Ca16Y8In3Ag6 (space group Cm)
functional: ML-DFT (r2SCAN)
transverse sound speed: 2.09 km/s

TiO(SeO4) (space group Pnma)
functional: ML-hybrid DFT (HSE06)
estimated least direct gap: 3.96 eV